Estimates, from a fitted model

# ML-estimated band gap [eV]; ML-estimated ε_0; ML-estimated Debye temperature [K]; ML-estimated total thermal conductivity [W/(m K)]
ZrZnN2 (Pna2_1): 2.8 25 490 7.0
Mo0.26W0.74S1.17Se0.83: 1.9 12 259 35.7
Mg3Si3.74Ti0.26O12H2: 5.4 6.3 676 4.51
AgCuCrSe3: 0.42 15 186 0.65
Cu0.9118Co0.0582Ga1.98O4: 2.7 12 517 5.6
Rb0.6K0.4BeAs: 1.6 10 301 5.2
NaGeB6: 2.2 11 782 14.8
Ba2ZnIrN6: 1.1 15 290 3.15
Ge0.92Sn0.08S: 1.5 23 261 1.18
CdTeSb0.0025As0.0075: 1.4 11 159 3.86
anti-bixbyite Cd3N2: 0.46 18 280 6.8
Tb2CaZnO5: 4.6 19 424 2.09
CsKCrO4: 2.9 7.4 231 1.33
KGdZnS3 (Cmcm): 3.6 12 246 1.52
Ca0.92Ba0.08IrO3: 0.23 16 398 3.27
Cs2Sb2MnSe6: 1.3 15 139 0.54
Li2Ga2SSe3: 3.3 8 277 3.78
Si0.7Be0.3: 0.64 17 698 19.7
CsYSe2: 3.2 11 218 1.79
La3Zn2Sb3O14 (R-3m): 3.9 18 437 2.56
Sr3Si(SbSe4)2: 1.4 23 198 0.493
Cs10Mn2Si2S11: 3.0 8 156 0.59
Sn0.1Ge0.9O: 2.5 15 328 2.21
NaAgIn2SiS6: 2.8 9 227 0.75